| crystal | space group | method | remark | estimated VBM–CBM gap [eV] |
|---|---|---|---|---|
| orthorhombic Zr₄Tm₁₀O₂₃ | Amm2 | ML-HSE06 hybrid DFT | 4f levels left out | 5.3 |
| Ba8La15AlO32 | R-3m | ML-HSE06 hybrid DFT | - | 4.4 |
| Cs2NbI5Cl | I4mm | ML-HSE06 hybrid DFT | - | 1.4 |
| Zn2Al2O5 | P21 | ML-G0W0 with spin-orbit coupling | - | 5.5 |
| monoclinic Al₃Ca₃Rb₂H₁₇ | C2 | ML-HSE06 hybrid DFT | - | 4.2 |
| monoclinic FeAl₂GdO₆ | C2 | ML-HSE06 hybrid DFT | - | 3.8 |
| monoclinic NiTl₂S₄ | C2/m | ML-HSE06 hybrid DFT | - | 1.0 |
| H26C37O4F10 | Cc | ML-HSE06 hybrid DFT | - | 3.6 |